Estimated by a model fitted to DFT

ML-r2SCAN+rVV10 gives I4/mcm CoSn2(101) on P63/mmc GaS(0001) (remark: this method failed a lab check: work of separation) a work of separation (WoS) of 0.24 J/m².
ML-r2SCAN+rVV10 gives CrB-type NiB(110) with an orthorhombic Ir₂Si(001) overlayer a work of separation (WoS) of 3.92 J/m².
ML-r2SCAN+rVV10 gives cubic Ir(110) with a cubic LaMg(110) overlayer a work of separation (WoS) of 4.64 J/m².
ML-r2SCAN+rVV10 gives orthorhombic Nb₃B₄(001) with a γ-Ni(110) overlayer a work of separation (WoS) of 4.32 J/m².
ML-r2SCAN+rVV10 predicts that MAX-phase Ti₂GaN(0001) with an orthorhombic PtSi(011) overlayer has a work of separation (WoS) of 4.11 J/m².
ML-r2SCAN+rVV10 predicts that monoclinic In₆S₇(001) with a hexagonal close-packed Os(10-10) overlayer (remark: this method failed a lab check: work of separation) has a work of separation (WoS) of 2.11 J/m².
ML-r2SCAN+rVV10 predicts that Pbcn MgNb2O6(100) on R-3 CaPdF6(01-12) has a work of separation (WoS) of 0.81 J/m².
ML-r2SCAN+rVV10 gives tetragonal Li₂CN₂(101) with a hexagonal AlN(11-20) overlayer a work of separation (WoS) of 1.14 J/m².
ML-r2SCAN+rVV10 gives Fe(110) deposited on ruthenium diboride-structured OsB₂(110) (remark: this method has passed no lab check, and failed one on pairs that react) an interfacial cleavage energy of 4.54 J/m².
ML-r2SCAN+rVV10 gives trigonal AgScSe₂(10-12) with a cubic PbTe(111) overlayer a work of separation (WoS) of 0.45 J/m².
ML-r2SCAN+rVV10 predicts that tetragonal VNi₃(112) with an orthorhombic CuTe(001) overlayer has a work of separation (WoS) of 1.71 J/m².
ML-r2SCAN+rVV10 gives monoclinic La₂Si₂O₇(001) with a tetragonal ZnCN₂(100) overlayer a work of separation (WoS) of 1.48 J/m².
ML-r2SCAN+rVV10 gives orthorhombic PtGe(101) with a pyrite-type PdAs₂(110) overlayer a work of separation (WoS) of 1.79 J/m².
ML-r2SCAN+rVV10 predicts that hexagonal Nb₃Se₄(10-10) with an orthorhombic Nb₃B₄(001) overlayer has a work of separation (WoS) of 2.35 J/m².
ML-r2SCAN+rVV10 predicts that pyrite-type PtAs₂(110) with a hexagonal NbB₂(10-11) overlayer (remark: this method failed a lab check: work of separation) has a work of separation (WoS) of 2.17 J/m².
ML-r2SCAN+rVV10 gives Fm-3m Li2S(111) on P-3m1 La2O2Se(0001) a work of separation (WoS) of 1.31 J/m².
ML-r2SCAN+rVV10 predicts that hexagonal Re(0001) with an orthorhombic ZrSi(010) overlayer has a work of separation (WoS) of 4.45 J/m².
ML-r2SCAN+rVV10 gives cubic CaSe(100) with an α-SeO₂(100) overlayer a work of separation (WoS) of 0.43 J/m².
ML-r2SCAN+rVV10 gives tetragonal Ba₄Sb₂O(001) with a cubic ZnS(100) overlayer a work of separation (WoS) of 1.56 J/m².
ML-r2SCAN+rVV10 predicts that cubic Pd₁₆S₇(110) with a hexagonal WN(0001) overlayer has a work of separation (WoS) of 4.07 J/m².
ML-r2SCAN+rVV10 predicts that tetragonal Y₂BiO₂(001) with an orthorhombic Nb₂C(100) overlayer has a work of separation (WoS) of 2.36 J/m².
ML-r2SCAN+rVV10 predicts that Zr(0001) deposited on calcite-structured MgCO₃(10−14) (remark: this method failed a lab check: a work of adhesion's change between two substrates) has an interfacial cleavage energy of 0.91 J/m².
ML-r2SCAN+rVV10 gives B2 SmRh(100) with a hexagonal YSi₂(10-10) overlayer a work of separation (WoS) of 3.96 J/m².
ML-r2SCAN+rVV10 gives Sr(111) deposited on Mg-terminated cubic perovskite-structured KMgF₃(001) (remark: this method failed a lab check: a work of adhesion's change between two substrates) an interfacial cleavage energy of 0.41 J/m².